| crystal | symmetry | method | result |
|---|---|---|---|
| Al(111) on LiF(001) (rock salt structure) | - | ML-r²SCAN+rVV10 with HSE06 band edges | electron barrier 5.08 eV |
| MnGeTaO6 | P42nm, No. 102 | ML-r²SCAN+U | hole mass 3.4 m_e |
| SrLa2Te4 | Cmcm, No. 63 | ML-r²SCAN+rVV10 | shear modulus 15.2 GPa |
| ScCu4Si (010) | Cmmm, No. 65 | ML-r²SCAN | surface energy 1.57 J/m² |